Ta2S5 (space group C2, No. 5) by ML-r2SCAN shifted to the HSE06 gap -> refractive index n (λ → ∞) 3.1